Machine-learning estimates for known or invented materials (not calculations)

Compound	Symmetry	Theory	Result
Au2Ga3Be	P-4m2	ML-r2SCAN	stiffness matrix element C<sub>33</sub> 136 GPa
Ni15TePd5Au3	Cm	ML-r2SCAN	spin-wave bandwidth 465 meV